## Ba2Si(SrO4)2·2H2O (P-1)
ML-HSE06 results
electronic permittivity: 2.76

## trigonal Ac2AsBr2 (P-3m1)
ML-r2SCAN+rVV10 results
bulk modulus: 26.9 GPa

## Bi3In on amorphous SiO2
ML-r²SCAN results
remark: a learned potential made the glass; this method failed a lab check
effective work function: 4.03 eV

## MgSnN2 (I-42d), C on N's site
ML-r2SCAN with HSE06 band edges results
remark: further charges may be stable
transition level above valence band (0/-1): 1.77 eV